Y2Pd4CdGe [P-3m1] / ML-r2SCAN / bulk elastic modulus 109 GPa